In place of calculations or measurements, all entries below give a machine-learned model's estimate of what the named method would yield. Some random noise has been added.

Note on a single Cr adatom directly beside the V_Se defect in monolayer WSe2: neutral-pair binding energy with ML-estimated HSE06 is 2.0 eV.
ML-estimated HSE06 puts the neutral-pair binding energy for a complex of interstitial Ta and the P_S substitutional defect at nearest-neighbour separation in bulk 2H-MoS2 at 2.3 eV.
For reference, the ML-estimated HSE06 binding energy (separated minus paired, all defects neutral) for one Sb atom in place of a host Sc atom immediately neighbouring interstitial Cu in Sc2O3 is 1.4 eV.
Next is one H atom in an interstitial position next to Nb at a site normally held by Cu in Cu2O (Pn-3m), where ML-estimated HSE06 puts the binding energy (neutral pair relative to its separate neutral parts, positive if bound) at 1.7 eV.
Our ML-estimated HSE06 estimate of the pair binding energy (energy of the isolated neutral defects minus that of the neutral pair) for the nearest-neighbour configuration of an interstitial C atom and a single Ru interstitial in 4H-SiC is about 2.4 eV.
The ML-estimated HSE06 result for the pair binding energy of one Mg atom in place of a host Y atom as a nearest neighbour of the H interstitial in bixbyite Y2O3 (remark: all defects neutral) is 5.0 eV.
For the 1NN complex of the Mo interstitial with one Sc atom in an interstitial position in ZnO, the association energy (energy released on pairing, with all species neutral) at the ML-estimated HSE06 level of theory is 0.5 eV.
Estimated defect-pair binding energy for Zr at an interstitial site in the first coordination shell of the Pt interstitial in SiC (P63mc) (remark: all defects neutral) (ML-estimated HSE06): 3.10 eV.
With the ML-estimated HSE06 functional, the pair binding strength (energy by which the neutral pair lies below its separate neutral constituents) for the F interstitial directly beside an extra Ag atom between lattice sites in orthorhombic Si2N2O works out to 4.3 eV.
Based on ML-estimated HSE06, the pairwise binding energy for zinc-blende GaAs with the O interstitial sitting right next to a single Li atom replacing Ga (remark: all defects neutral) is estimated at 0.40 eV.
For Sc at an interstitial site paired with a single Ta interstitial at nearest-neighbour distance in zinc-blende InP, we find the ML-estimated HSE06 binding energy (drop in energy from two distant neutral defects to one neutral pair) to be 0.6 eV.
With the ML-estimated HSE06 functional, the defect-pair binding energy (all species neutral, positive for attraction) for Sr on the Y sublattice and Bi occupying one O site in adjacent positions in the bixbyite Y2O3 lattice works out to about 1.4 eV.
The ML-estimated HSE06 functional places the pair binding energy for the first-neighbour pair formed by one H atom in place of a host N atom and one Fe atom in an interstitial position in β-Si3N4 (remark: all defects neutral) at 4.0 eV.
We consider the Zn vacancy in the first coordination shell of the Si-on-Zn substitution in ZnTe (F-43m), for which the ML-estimated HSE06 pair binding strength (energy by which the neutral pair lies below its separate neutral constituents) is 2.82 eV.
The binding energy (drop in energy from two distant neutral defects to one neutral pair) that ML-estimated HSE06 assigns to a vacant B site directly beside Mn at a site normally held by B in zinc-blende BAs is about 1.21 eV.
